These calculated values have been blurred a little, so none is exact

crystal  symmetry  system  theory  remark  result
GaP  F-43m  W atom at an interstitial site, q = 0, zinc-blende  approximate r2SCAN  If the spin changes on the way, to 2 unpaired electrons, the barrier in r2SCAN in the smaller cell could be as low as 2.00 eV; If the spin changes on the way, to 4 unpaired electrons, the barrier in r2SCAN could be as low as 1.76 eV; If the spin changes on the way, to 4 unpaired electrons, the barrier in HSE06 could be as low as 1.84 eV  activation energy for migration (in all three dimensions) 2.28 eV
CaF2  Fm-3m  P_int in the +5 charge state, fluorite-type  approximate r2SCAN  7 of the search's elastic bands or relaxations gave no result, which could hide a lower path; In r2SCAN a form with the displaced host atom further from the guest, or the host further rearranged, lies up to 0.1 eV below the lowest compact form; In r2SCAN the search met a form with two or more host atoms on other elements' sites, 2.6 eV under the path's top  energy barrier for diffusion (excluding formation) (in all three dimensions) 2.87 eV
rock-salt MgO  -  interstitially diffusing Au carrying total charge -1  approximate HSE06  -  long-range migration barrier (in all three dimensions) 0.83 eV
silicon  -  In interstitial in the +1 charge state  approximate r2SCAN  -  migration barrier (in all three dimensions) 1.41 eV
InGaAs2  -  mobile interstitial F in the -1 charge state, ordered zinc-blende  approximate HSE06  The lowest form's or the saddle's largest moves, in the smaller cell and then in HSE06, add up to over 0.8 Å, so HSE06's value is less sure  migration energy (within the (0 0 1) plane) 0.31 eV
Ti  P63/mmc  He interstitial, hcp  approximate r2SCAN  -  activation energy for migration (in all three dimensions) 0.09 eV
BeO  -  +4 state of interstitially diffusing Zr, wurtzite  approximate r2SCAN  In r2SCAN a form with the displaced host atom further from the guest, or the host further rearranged, lies up to 0.1 eV below the lowest compact form  kinetic barrier to long-range diffusion (in all three dimensions) 2.53 eV
InGaZnO4  P2/m  +1 state of Na interstitial, ordered crystalline  approximate HSE06  -  activation energy for migration (along [0 1 0]) 0.47 eV
GaN  -  interstitial Ta atom [+3], wurtzite  approximate r2SCAN  In r2SCAN a form with the displaced host atom further from the guest, or the host further rearranged, lies up to 0.2 eV below the lowest compact form  rate-limiting migration barrier (within the (0 0 1) plane) 1.33 eV
CdTe  -  Mo interstitial in charge state +1, zinc-blende, unpaired electrons: 5  approximate HSE06  -  migration enthalpy (in all three dimensions) 0.1 eV
HfZrO4  Pc  Cu migration by the interstitial mechanism, ordered ferroelectric, charge +1  approximate HSE06  -  energy barrier for diffusion (excluding formation) (along [1 0 0]) 0.65 eV
Ru  P63/mmc  Ga migration by the vacancy mechanism, hcp, on Ru's site, paired with a vacancy of Ru  approximate r2SCAN  -  migration barrier (in all three dimensions) 1.9 eV
β-Ga2O3  -  interstitially diffusing Ti, q = +4  approximate r2SCAN  -  migration enthalpy (along [0 0 1]) 0.7 eV
C  -  interstitial Al atoms in charge state +3, diamond-cubic  approximate r2SCAN  -  hopping barrier for long-range diffusion (in all three dimensions) 1.94 eV
HfSiO4  I41/amd  migration of interstitial Cu, zircon-type, charge +2, unpaired electrons: 1  approximate r2SCAN  -  energy barrier for diffusion (excluding formation) (along [0 0 1]) 0.13 eV
ZnO  P63mc  Cu on the Zn site paired with a Zn vacancy in the -2 charge state, wurtzite, unpaired electrons: 1  approximate HSE06  -  long-range migration barrier (within the (0 0 1) plane) 1.45 eV